To the reader: each result here is what a machine-learned model estimates the named functional would give, not a calculation or measurement. Some random noise has been added.

With estimated HSE06, the neutral-pair binding energy for the 1NN complex of Ag at an interstitial site with the Zr_C substitutional defect in C is 2.0 eV.
Note on the 1NN complex of the Bi_Si substitutional defect with As at a site normally held by C in 3C-SiC: pair dissociation energy (energy needed to split the neutral pair into isolated neutral defects) with estimated HSE06 is about -0.1 eV.
Turning to the first-neighbour pair formed by Al occupying one Si site and Mn at an interstitial site in 4H-SiC (remark: all defects neutral), the estimated HSE06 binding energy amounts to 3.3 eV.
Entry for the S interstitial in the first coordination shell of a single Zr interstitial in BeO: estimated HSE06 neutral binding energy (referenced to the two isolated neutral defects, positive if pairing is favoured) = about 6.2 eV.
The estimated HSE06 value of the pair binding energy for a complex of one Fe atom in an interstitial position and Cl substituting for O at nearest-neighbour separation in wurtzite ZnO (remark: all defects neutral) is -0.59 eV.
Estimated HSE06 | the 1NN complex of the P_O substitutional defect with vanadium on the Ga sublattice in Ga2O3 (C2/m) | binding energy (separated minus paired, all defects neutral) | 1.6 eV
Estimated neutral-pair binding energy for the W_In substitutional defect in the first coordination shell of Au at an interstitial site in InGaZnO4 (P2/m) (estimated HSE06): -0.5 eV.
